1. CsCa2NSe (P4/mmm): ML-r²SCAN ab-plane hole mass 1.00 m_0
2. In5NiF8 (indium nickel fluoride) (I-4): ML-r²SCAN ab-plane hole mass 3.4 m_0
3. Y2Hf2O5Se2 (I4/mmm): ML-r²SCAN ab-plane hole mass 0.43 m_0
4. NaYCr2S8 (sodium yttrium chromium sulfide) (I-4m2): ML-r²SCAN ab-plane hole mass 1.29 m_0
5. Sc2ZnTiO6 (R3): ML-r²SCAN ab-plane hole mass 2.72 m_0
6. CaAcAs2O8 (I-4m2): ML-r²SCAN ab-plane hole mass 5.6 m_0
7. CsAgAl2Br8 (cesium silver aluminum bromide) (P-3): ML-r2SCAN+rVV10 ab-plane hole mass 3.9 m_0
8. Bi2PH2I (P-3m1): ML-r²SCAN ab-plane hole mass 0.40 m_0